Within ML-r2SCAN, As8Be8KLi4Na3 [P4/nmm] is found to have a r2SCAN high-frequency relative permittivity of 7.3.
Within ML-HSE06, SSe3Sr4 [Pm] is found to have an optical permittivity ε_opt of 4.6.
Within ML-r2SCAN+U and PBEsol+U, CsFeI4 (caesium tetraiodoferrate(III)) [P2_1/c] is found to have an optical permittivity ε_opt of 4.7.
Ca4SnO5 [P21/m] was studied in ML-r2SCAN, where its optical permittivity ε_opt equals 4.5.
Within ML-r2SCAN, BiO3Pr [Pm] is found to have an optical permittivity ε_opt of 4.6.
Within ML-r2SCAN, Ca(OH)Br (calcium hydroxybromide) [P6_3mc] is found to have an optical permittivity ε_opt of 3.0.
Within ML-HSE06, on the structure from r2SCAN+U, Mo17O24 [R-3] is found to have an optical permittivity ε_opt of 7.9.
Within ML-HSEsol, NaSe2Sm [R-3m] is found to have an optical permittivity ε_opt of 5.5.